Wherever a method is named below, the value is a machine-learned estimate of what it would give, not a calculation or measurement. Some random noise has been added.

In the ML-predicted HSE06 hybrid DFT description of a complex of an added Pt atom on top of the layer and one Hf atom adsorbed on the sheet at nearest-neighbour separation in single-layer MoS2, the pair binding strength (energy by which the neutral pair lies below its separate neutral constituents) is 2.7 eV.
For the interface segregation energy of a single Fe interstitial located at the Ge(100)/Sr boundary (remark: an idealized interface), ML-predicted r2SCAN meta-GGA yields -1.9 eV.
We consider the complex formed by a S substitutional on O and a F interstitial (S_{O}–Fᵢ) in InGaZnO₄ (P2/m, compositionally ordered alloy), for which the ML-predicted HSE06 hybrid DFT complex binding energy (positive means attraction) for neutral pair from neutral constituents is about -0.2 eV.
We consider the Se–Sb complex (Se$_{O}$–Sb$_{O}$) in corundum (alumina), for which the ML-predicted HSE06 hybrid DFT binding energy (positive if they attract) (between neutral defects) is about 0.4 eV.
At the ML-predicted HSE06 hybrid DFT level, the interstitial trapping energy for diamond cubic Si (Fd-3m) containing B at an interstitial site attached to a monovacancy with three Be substituted in its first shell (remark: all defects neutral) is 3.5 eV.
If you need the association energy (energy cost of separating the pair) for neutral pair from neutral constituents for As_O-Sn_Si in quartz (SiO2) (P3221, #154), ML-predicted HSE06 hybrid DFT gives 1.1 eV.
The ML-predicted HSE06 hybrid DFT prediction for the binding energy of the complex (isolated defects minus complex) for neutral defects of the Cr_Si–Cu_Ge pair in zinc-blende SiGe (ordered mixed crystal) is 0.4 eV.
For interstitial Nb next to interstitial S in wurtzite GaN (P63mc), the complex binding energy (> 0 is attractive) for neutral defects expected from ML-predicted HSE06 hybrid DFT is about 3.41 eV.
